formula & symmetry & functional & elastic constant (C44) [GPa] \\
\hline
Sr$_{2}$Co$_{2}$Zn & C2/c & ML-r2SCAN & 22.4 \\
Sc4ZnTe3 & I4/mmm & ML-r2SCAN & 25.0 \\
Sr$_{2}$AgZn$_{3}$Ge$_{4}$ & P$\bar{4}$m2 & ML-r2SCAN & 33.8 \\
SmCrUO6 & P-1 & ML-r²SCAN+U & 75.6 \\
Co4Si3Mo15C6 & P21/m & ML-r2SCAN & 138.1 \\
Ta$_{3}$In$_{3}$Si$_{2}$ & R32 & ML-r2SCAN & 69.3 \\
Zr$_{3}$NiPt$_{2}$ZnNb$_{2}$ & Amm2 & ML-r2SCAN & 60.1 \\
Sc$_{2}$AlZnPt & P3m1 & ML-r2SCAN & 51.0 \\